formula & space group & system & functional & remark & result \\
\hline
Nb2O5 & P41212 & temperature: 300 & ML-r2SCAN & - & average LTC at room temperature excluding isotope scattering, from r2SCAN Boltzmann transport calculations 3.7 W/mK \\
bcc nickel & - & dilute solid solution of scandium & ML-r2SCAN & - & heat of solution ΔH$_{sol}$ from the pure element -0.88 eV \\
Cd$_3$InS$_4$ & No. 121 & - & ML-r2SCAN & - & B$_0$ 54 GPa \\
Pd(111) coating on LaInO$_3$(100) (orthorhombic perovskite type) & - & - & ML-r2SCAN+rVV10 with HSE06 band edges & - & electron injection barrier 2.06 eV \\
LaAl3Si2C5 & P21/m & temperature: 300 & ML-r2SCAN & - & average LTC at room temperature excluding isotope scattering, from r2SCAN Boltzmann transport calculations 13.9 W/mK \\
K2Zr(Hf2O4)3·2H2O & C2/c & - & ML-HSE06 & - & predicted electronic band gap 3.88 eV \\
IrTe$_2$–1L-InSe interface & - & - & ML-r2SCAN+rVV10 with HSE06 band edges & this method failed a lab check & electron injection barrier 0.84 eV \\
amorphous 52.3Y$_2$O$_3$–34.6Al$_2$O$_3$–13.1HfO$_2$ (mol%) & - & - & ML-r2SCAN+rVV10 & a learned potential made the glass & formation energy per atom (E$_{form}$) -3.63 eV per atom \\
Pb3Tc on amorphous Al2O3 with 4.5 O/nm² between them & - & - & ML-r2SCAN & a learned potential made the glass; this method failed a lab check & effective gate work function φ$_m$,eff 4.65 eV \\
Ra4PdTi2O10 & Cmce & O vacancy & ML-HSE06 & further charges may be stable & transition level ε(+/0) measured from the VBM 2.49 eV \\
CdAl$_2$GeAs$_4$(102) surface & No. 121 & - & ML-r2SCAN+rVV10 & - & IP 5.39 eV \\